Estimates from a network trained on simulations for known or invented materials.

yttrium disilicide (YSi2) (Fm-3m), (111) facet by ML-RPBE -> adsorption energy of O by RPBE -1.0 eV
crystalline TiTcN2 on an a-Al2O3 substrate by ML-r²SCAN (remark: a learned potential made the glass) -> unrelaxed work of separation 1.4 J/m²
KLaRu4As4 (P4/mmm) by ML-PBEsol -> shear modulus 39 GPa
BaY2O2N(0001) (P-3m1) by ML-r2SCAN+rVV10 -> surface energy 0.9 J/m²
BaGe0.25Hf0.75O3/BiLuO3 interface, strained to PbZr0.75Sn0.25O3 (001) by an ML model of a dielectric-dependent hybrid+SOC (remark: this method failed a lab check) -> electron barrier from the first layer into the second -1.0 eV
Cr2NiGeTe7Se (P-31m) by ML-r2SCAN+rVV10 -> estimated band gap 0.0 eV
BaCdB8O14 (Pm) by ML-r²SCAN -> formation energy -2.6 eV per atom
Al24In49Sb7 (P2) by ML-r²SCAN -> formation energy 0.0 eV per atom
BaLu2Hf4S12 (Cmcm) by ML-r2SCAN+rVV10 -> formation energy -2.0 eV per atom
BaLaVMoO6 (F-43m) by ML-r2SCAN, quasi-harmonic to first order -> mean linear thermal expansion at 300 K by r2SCAN 9 10⁻⁶/K
HfNb5C4(100) (C2/m) by ML-BEEF-vdW, on RPBE's structures -> adsorption energy of CO by BEEF-vdW -3.7 eV
Cr3Si on AlGaN2(10-10) by ML-r²SCAN -> interface energy 2.7 J/m²
Y3OsSc3Sn2 (P-62m) by ML-r²SCAN -> plasma frequency 1.6 eV
AcIO5 (C2/c) by ML-r²SCAN -> estimated band gap 1.9 eV
Al0.125In0.875As/In0.1875Al0.8125As0.5625Sb0.4375 interface, strained to In0.75Al0.25As (001) by ML-HSE06+SOC (remark: this method failed a lab check) -> hole barrier from the first layer into the second 0.0 eV
calcium monouranate (CaUO4) (Fd-3m), Ca diffusion via vacancies, ion charge: 2, path: the easiest by ML-r2SCAN on a learned potential's paths -> migration barrier 1.8 eV
silver niobate/KNb0.75Ta0.25O3 interface, strained to SrZr0.25Ti0.75O3 (001) by an ML model of a dielectric-dependent hybrid+SOC (remark: this method failed a lab check) -> hole barrier from the first layer into the second 0.8 eV
AgAs3 (I-42d) by ML-r2SCAN+rVV10 -> plasma frequency 1.6 eV
Y6RhIr2Ga (R3) by ML-r²SCAN -> plasma frequency 2.0 eV
Al2SiSe (I-42d) by ML-r²SCAN -> mean lattice thermal conductivity with one isotope of each element at 300 K by the Boltzmann equation in r2SCAN 20 W/(m K)
Sr2YTaS6 (P21/c) by ML-r2SCAN+rVV10 -> mean electron effective mass 0.6 electron masses
Cu3(P2O7)2 (P21/c) by ML-r²SCAN -> shear modulus 34 GPa
Y2AlP (Cmcm) by ML-r²SCAN -> formation energy -1.2 eV per atom
AgPt5Sb (P4/mmm), (001) surface by ML-r²SCAN -> work function 4.9 eV
CaTiTeO6 (P312), substitutional Mn impurity at the Ti site (MnTi) by ML-r2SCAN with HSE06 band edges (remark: further charges may be stable) -> transition level above valence band (+1/0) 1.1 eV
Cu3Au(111) on HfN(110) (rock salt structure) by ML-r2SCAN+rVV10 (remark: this method failed a lab check) -> work of separation 3.0 J/m²
Mg0.375Zn0.625S/magnesium sulfide interface, strained to Ge (001) by ML-HSE06+SOC (remark: this method failed a lab check) -> electron barrier from the first layer into the second 0.4 eV
Tb3AlS6 (Cmc21), S vacancy defect (VS) by ML-r2SCAN+rVV10 with HSE06 band edges (remark: further charges may be stable; 4f levels left out) -> transition level above valence band (0/-1) 3.2 eV
YMg8Pd4 (I4/mmm) by ML-r²SCAN -> formation energy -0.5 eV per atom
Sr4PdO6 (R-3c) by ML-r²SCAN (remark: without LO-TO splitting) -> highest zone-center phonon frequency 534 cm⁻¹
BaNi on amorphous ZrO2 by ML-r²SCAN (remark: a learned potential made the glass; this method failed a lab check) -> effective work function 3.6 eV
Ra5Si2N6 (P212121), N vacancy defect (VN) by ML-r2SCAN with HSE06 band edges (remark: further charges may be stable) -> transition level above valence band (+1/0) 1.9 eV